Source of all values: a machine-learned model estimating the named method's output, not calculations or measurements. Some random noise has been added.

For the pair binding strength (energy by which the neutral pair lies below its separate neutral constituents) for W substituting for Si immediately neighbouring a single Ga atom replacing Hf in HfSiO4 (I41/amd), the ML-estimated HSE06 value is 2.4 eV.
The ML-estimated HSE06 neutral-pair binding energy for a single Si atom replacing Ga and the Y_In substitutional defect in adjacent positions in the crystalline InGaZnO4, with Ga and Zn ordered in rows lattice is 0.75 eV.
Going by ML-estimated r2SCAN, the relaxed work of separation (cost per unit area of detaching the film, with the impurity on the more favourable face) for the In(101)/B-ended CuAl2-type Mo2B(001) stack with 11.4 O atoms per square nanometre between the layers (remark: not checked against measurements) should be about 0.35 J/m2.
The table lists the ML-estimated r2SCAN relaxed film-substrate work of separation for the interface between TiN(001) and Mo-ended A15-type Mo3Si(110) containing Cl at 0.54 monolayer coverage (remark: not checked against measurements) as 1.27 J/m².
For Ni at a site normally held by Si next to an extra Cl atom between lattice sites in Si2N2O (remark: all defects neutral), ML-estimated HSE06 gives the defect-defect binding energy as about 2.5 eV.
With exchange and correlation described by ML-estimated r2SCAN+rVV10, the relaxed work of separation (cost per unit area of detaching the film, with the impurity on the more favourable face) for an overlayer of Pd(111) on Pt-ended delafossite-type PtCoO2(0001) with 1.3e15 O atoms per square centimetre at the buried interface (remark: this method has passed no lab check, and failed one on pairs that react) is 3.4 J/m².
With the ML-estimated HSE06 functional, the defect-defect binding energy for interstitial Ti with Si occupying one As site as its nearest neighbour in zinc-blende AlAs (remark: all defects neutral) works out to 2.6 eV.
The ML-estimated HSE06 functional places the neutral binding energy (referenced to the two isolated neutral defects, positive if pairing is favoured) for one Mo atom in an interstitial position and one Cu atom in an interstitial position on neighbouring sites in silicon at about 1.0 eV.
ML-estimated HSE06 | Re substituting for Ga in the first coordination shell of one F atom in place of a host As atom in zinc-blende GaAs | binding energy (cost of moving the two defects far apart, all species neutral) | 0.1 eV
The ML-estimated r2SCAN result for the solute segregation energy (energy with the dopant at its preferred interface site less that with it in the semiconductor) of the CrGe/Si(111) heterointerface hosting Al on a host lattice site (remark: an idealized interface) is -2.06 eV.
Next is a single Cl atom replacing O with substitutional Al on the Sn site as its nearest neighbour in SnO2, where ML-estimated HSE06 puts the neutral complex binding energy at 3.3 eV.
The ML-estimated HSE06 value of the binding energy (drop in energy from two distant neutral defects to one neutral pair) for Pd substituting for Si paired with a single Au interstitial at nearest-neighbour distance in SiGe, ordered as zinc blende (the real alloy is random) is 1.41 eV.
